Machine-learning estimates, not calculations

[surrogate r2SCAN] 3C-SiC, vacancy-mediated Hf_Si (V_Si partner) [-2]: long-range migration barrier = 3.98 eV